Surrogate-model predictions

Calculations on monoclinic MgV2O6(001) with a hexagonal NbSi2(0001) overlayer with ML-estimated r2SCAN+rVV10 (remark: this method failed a lab check: work of separation) yield a work of separation W_sep of 1.34 J/m².
Calculations on L12 CuAu3(111) with a trigonal TiSe2(0001) overlayer with ML-estimated r2SCAN+rVV10 yield a work of separation W_sep of 0.87 J/m².
With ML-estimated r2SCAN+rVV10, we obtain for monoclinic NbTe2(20-1) with a hexagonal ZrB2(0001) overlayer a work of separation W_sep of 2.29 J/m².
With ML-estimated r2SCAN+rVV10, we obtain for rhombohedral ZnPdF6(0001) with a SiO2(101) (P41212) overlayer a work of separation W_sep of 1.4 J/m².
Calculations on Re(0001) on Y-ended YB2(0001) (aluminium diboride structure) with ML-estimated r2SCAN+rVV10 (remark: this method has passed no lab check, and failed one on pairs that react) yield a work of separation W_sep of 3.38 J/m².
With ML-estimated r2SCAN+rVV10, we obtain for zinc-blende AlSb(110) with a cubic La2Hf2O7(110) overlayer a work of separation W_sep of 0.7 J/m².
Calculations on trigonal Ni2In3(01-11) with a cubic ZrRu(110) overlayer with ML-estimated r2SCAN+rVV10 yield a work of separation W_sep of 2.66 J/m².
With ML-estimated r2SCAN+rVV10, we obtain for Ce(111) on Ta2O5(110) (B-type pentoxide structure) (remark: this method failed a lab check: a work of adhesion's change between two substrates) a work of separation W_sep of 2.37 J/m².